# Machine-learning estimates (not simulated directly)

At the ML model of a dielectric-dependent hybrid + SOC level, BaZr0.75Ti0.25O3/Sr0.5Pb0.5TiO3 on SrSnO3(001) (remark: this method failed a lab check) shows a conduction band offset of Sr0.5Pb0.5TiO3 with respect to BaZr0.75Ti0.25O3 of -0.61 eV.
According to an ML model of a dielectric-dependent hybrid + SOC, the junction between AgNbO3 and LaGa0.5Sc0.5O3 (substrate: BiGaO3(001)) (remark: this method failed a lab check) has a conduction band offset of LaGa0.5Sc0.5O3 with respect to AgNbO3 of 3.46 eV.
At the ML model of a dielectric-dependent hybrid + SOC level, the junction between KTaO3 and Ba0.5Pb0.5Zr0.5Ge0.5O3 (substrate: BaTi0.5Ge0.5O3(001)) (remark: this method failed a lab check) shows a conduction band offset of Ba0.5Pb0.5Zr0.5Ge0.5O3 with respect to KTaO3 of 1.30 eV.
According to an ML model of a dielectric-dependent hybrid + SOC, β-In0.5Ga1.5O3/β-Al1.5In0.5O3 on β-Al0.75In0.5Ga0.75O3(001) (remark: this method failed a lab check) has a conduction band offset of β-Al1.5In0.5O3 with respect to β-In0.5Ga1.5O3 of 1.07 eV.
At the ML model of a dielectric-dependent hybrid + SOC level, the junction between β-Al0.75Ga1.25O3 and β-Al0.5In0.5GaO3 (substrate: β-AlGaO3(−201)) (remark: this method failed a lab check) shows a conduction band offset of β-Al0.5In0.5GaO3 with respect to β-Al0.75Ga1.25O3 of -0.63 eV.
According to an ML model of a dielectric-dependent hybrid + SOC, the junction between β-Al1.25Ga0.75O3 and β-Al0.5Ga1.5O3 (substrate: β-Al0.25Ga1.75O3(−201)) (remark: this method failed a lab check) has a conduction band offset of β-Al0.5Ga1.5O3 with respect to β-Al1.25Ga0.75O3 of -0.71 eV.
According to an ML model of a dielectric-dependent hybrid + SOC, the junction between SrSnO3 and PbSn0.25Ti0.75O3 (substrate: LSAT(001)) (remark: this method failed a lab check) has a conduction band offset of PbSn0.25Ti0.75O3 with respect to SrSnO3 of -0.58 eV.
According to an ML model of a dielectric-dependent hybrid + SOC, the junction between β-Al0.5Ga1.5O3 and β-Al1.25Ga0.75O3 (substrate: β-Al0.25Ga1.75O3(001)) (remark: this method failed a lab check) has a conduction band offset of β-Al1.25Ga0.75O3 with respect to β-Al0.5Ga1.5O3 of 0.73 eV.
According to an ML model of a dielectric-dependent hybrid + SOC, PbTiO3/Y0.5Bi0.5ScO3 on K0.5Ag0.5NbO3(001) (remark: this method failed a lab check) has a conduction band offset of Y0.5Bi0.5ScO3 with respect to PbTiO3 of 1.71 eV.
At the ML model of a dielectric-dependent hybrid + SOC level, the junction between LaScO3 and BaZr0.5Sn0.5O3 (substrate: BaHf0.5Sn0.5O3(001)) (remark: this method failed a lab check) shows a conduction band offset of BaZr0.5Sn0.5O3 with respect to LaScO3 of 0.07 eV.
At the ML model of a dielectric-dependent hybrid + SOC level, NaSbO3/Sr0.5Ca0.5TiO3 on LaAlO3(001) (remark: this method failed a lab check) shows a conduction band offset of Sr0.5Ca0.5TiO3 with respect to NaSbO3 of 0.93 eV.
At the ML model of a dielectric-dependent hybrid + SOC level, the junction between PbTiO3 and CaTiO3 (substrate: SrTiO3(001)) (remark: this method failed a lab check) shows a conduction band offset of CaTiO3 with respect to PbTiO3 of 0.30 eV.
According to an ML model of a dielectric-dependent hybrid + SOC, β-Al0.75Ga1.25O3/β-Al0.5In0.25Ga1.25O3 on β-Ga2O3(−201) (remark: this method failed a lab check) has a conduction band offset of β-Al0.5In0.25Ga1.25O3 with respect to β-Al0.75Ga1.25O3 of -0.30 eV.
At the ML model of a dielectric-dependent hybrid + SOC level, BiAl0.25Sc0.75O3/Ba0.5Pb0.5TiO3 on SrTiO3(001) (remark: this method failed a lab check) shows a conduction band offset of Ba0.5Pb0.5TiO3 with respect to BiAl0.25Sc0.75O3 of -0.93 eV.
At the ML model of a dielectric-dependent hybrid + SOC level, the junction between β-AlYO3 and β-AlIn0.5Ga0.5O3 (substrate: β-Ga2O3(001)) (remark: this method failed a lab check) shows a conduction band offset of β-AlIn0.5Ga0.5O3 with respect to β-AlYO3 of -1.96 eV.
At the ML model of a dielectric-dependent hybrid + SOC level, the junction between β-Al0.75Ga1.25O3 and β-AlGaO3 (substrate: β-Al0.5In0.25Ga1.25O3(−201)) (remark: this method failed a lab check) shows a conduction band offset of β-AlGaO3 with respect to β-Al0.75Ga1.25O3 of 0.25 eV.